Surrogate-model predictions

Crystal  Space group  System  Method  Remark  Result
diamond-cubic Ge  Fd-3m  In on Ge's site next to interstitial Cr  estimated HSE06  -  complex binding energy (neutral pair from neutral constituents, positive means attraction) 1.24 eV
monoclinic Ga2O3  -  C–vacancy complex (C_O–V_Ga)  estimated HSE06  -  complex binding energy ((C_O–V_Ga) (q = -3) from C_O (q = 0) + V_Ga (q = -3), positive means attraction) 0.29 eV
AlN  -  diffusion of the Mo_Al-V_Al complex, net charge 0  ML-predicted r2SCAN  -  migration barrier 3.11 eV
4H-SiC  -  As–Mg complex (As_Si–Mg_Si)  ML-estimated HSE06  -  complex binding energy (E_F at the CBM, positive means attraction) 0.9 eV
Al2O3  R-3c  Ni migration by the interstitial mechanism, corundum, charge +1  estimated r2SCAN  -  migration barrier 2.16 eV
C  Fd-3m  S–Sr complex (S_C–Sr_C)  ML-HSE06  -  complex binding energy (E_F at midgap, positive means attraction) 5.29 eV
2H-MoS2  -  O–N complex (O_S–N_i)  ML-estimated HSE06  -  complex binding energy (neutral pair from neutral constituents, positive means attraction) 0.5 eV
zircon-type ZrSiO4  -  W–vacancy complex (W_Zr–V_Si)  ML-HSE06  -  complex binding energy ((W_Zr–V_Si) (q = -4) from W_Zr (q = 0) + V_Si (q = -4), positive means attraction) 0.39 eV
monoclinic ZrO2  P2_1/c  Nb–W complex (Nb_Zr–W_Zr)  surrogate HSE06  -  complex binding energy ((Nb_Zr–W_Zr) (q = 0) from Nb_Zr (q = 0) + W_Zr (q = 0), positive means attraction) 0.09 eV
α-quartz SiO2  -  N–N complex (N_O–N_i)  surrogate HSE06  shallow levels aren't counted  ε(+2/+1) − E_v 0.7 eV
GaN  -  Y–H complex (Y_Ga–H_i)  ML-predicted HSE06  shallow levels aren't counted  ε(+1/-1) − E_v 2.83 eV
InGaZnO4  P2/m  Ta–Zn complex (Ta_In–Zn_Ga), atomically ordered alloy  surrogate HSE06  -  complex binding energy (E_F at the VBM, positive means attraction) 0.09 eV